titanium niobium selenide TiNb2Se6 in C2/m | ML-r2SCAN+rVV10 | imaginary part of the dielectric constant due to interband transitions at 2 eV 6.8
CrRh5In2 intermetallic in I4/mmm | ML-r²SCAN | T_MF 418 K
rubidium titanium tin oxide Rb2Ti2Sn2O7 in R-3m | ML-r²SCAN | m_n* parallel to the (001) plane 0.87 m_0
InGa2Mn4 in P21/m | ML-r²SCAN | optical absorption per unit volume of a small spherical particle in water between 700 and 1350 nm 4.92 μm²/μm³
chromium tantalate(110) in C2/m | ML-r2SCAN+U | isotropic surface stress f (tensile positive) 1.88 N/m
Ti3Mg6BaSi4O21 in P2_1 | ML-r²SCAN | F_vib(100 K) 82.2 meV per atom
MgGa in Cmcm | ML-r²SCAN | reflectance (λ = 633 nm) 59.7 %
Sb2IrRuRh4 in P-1 | ML-r²SCAN | P(E_F) 1 %